Surrogate-model predictions

Compound; Symmetry; System; Method; Result
ZnTe; -; Zr-Cr pair (Zr_Zn–Cr_i); surrogate HSE; pair binding energy for (Zr_Zn-Cr_i)•• from Zr_Zn•• + Cr_i× (energy cost of separating the pair) 0.36 eV
monoclinic HfO2; P21/c; pair made of Se on the O site and an interstitial vanadium atom; estimated HSE; pair binding energy for (Se_O-vanadium_i)′ from Se_O× + vanadium_i′ (energy cost of separating the pair) 0.68 eV